Surrogate-model predictions

Crystal  Functional  Remark  Work of separation [J/m²]
ThP(100) [Fm-3m]/CrB4(001) [Pnnm]  ML-r2SCAN+rVV10  -  2.34
SrPd5(0001) [P6/mmm]/InSe(0001) [R3m]  ML-r2SCAN+rVV10  this method failed a lab check: work of separation  1.16
Cr(110)/C-terminated Ti3AlC(001) interface  ML-r2SCAN+rVV10  this method has passed no lab check, and failed one on pairs that react  3.64
MoP2(010) [Cmc2_1]/Cu3PSe4(010) [Pmn2_1]  ML-r2SCAN+rVV10  this method failed a lab check: work of separation  0.58